Properties predicted by machine learning:

Formula, Symmetry, Case, Method, Remark, Result
Au₂GeF₈, "C2/m, No. 12", -, ML-HSE06 hybrid DFT, -, optical dielectric constant 3.02
Ca₂CuS₂Cl (0001), "R3̄m, No. 166", -, ML-r2SCAN+rVV10, -, surface energy σ 0.39 J m-2
melt-quenched amorphous 68.4SiO₂·21.7Al₂O₃·9.9Y₂O₃, -, -, ML-r2SCAN meta-GGA, a learned potential made the glass, formation energy E_f -3.11 eV atom⁻¹
LaIr2P2, I4/mmm, (105) surface, ML-r2SCAN meta-GGA, -, surface energy σ 0.93 J m-2